Properties predicted by machine learning for possibly hypothetical materials:

C4 Gd2 O9(100) slab in P-1, No. 2, from the bulk band edges by ML-HSE06 -> IP 8.12 eV
B1 O2 V1(01-15) slab in R-3m, No. 166, from the bulk band edges by ML-HSE06 -> IP 4.53 eV
AgFeS2 in R3m, (10-14) surface, from the bulk band edges by ML-r2SCAN -> IP 5.80 eV
O6 V2 Zr1(210) slab in Pnma, No. 62, from the bulk band edges by ML-r2SCAN+U -> IP 5.83 eV
Ba3 Cd1 S4(110) slab in P4/mmm, No. 123, from the bulk band edges by ML-r2SCAN+rVV10 -> IP 4.63 eV
ZnF2 in Pa-3, (100) surface, from the bulk band edges by ML-r2SCAN -> IP 8.80 eV
Co2 O7 P2(221) slab in C2/c, No. 15, from the bulk band edges by ML-r2SCAN+U -> IP 7.56 eV
Al17 H3 P18(20-1) slab in Cm, No. 8, from the bulk band edges by ML-r2SCAN -> IP 5.75 eV
CdCu4O5 in Pnma, (101) surface, from the bulk band edges by ML-HSE06 -> IP 5.89 eV
Li3 O12 Pr3 W2(110) slab in Ia-3d, No. 230, from the bulk band edges by ML-r2SCAN (remark: 4f levels left out) -> IP 6.00 eV
C14H20O8(110) slab in C2, No. 5, from the bulk band edges by ML-r2SCAN+rVV10 -> IP 6.27 eV
C2 Ca1(110) slab in C2/c, No. 15, from the bulk band edges by ML-r2SCAN -> IP 5.09 eV
Al6 Ba3 F2 O11(100) slab in P21, No. 4, from the bulk band edges by ML-HSE06 -> IP 6.58 eV
Cr1 F4 Pd1 S12(10-1) slab in P1, No. 1, from the bulk band edges by ML-HSE06 -> IP 6.13 eV
Ag1 Ca2 Ga1 Te4(101) slab in I-42m, No. 121, from the bulk band edges by ML-r2SCAN -> IP 5.08 eV
AgScO2 in P63/mmc, (10-11) surface, from the bulk band edges by ML-HSE06 -> IP 4.65 eV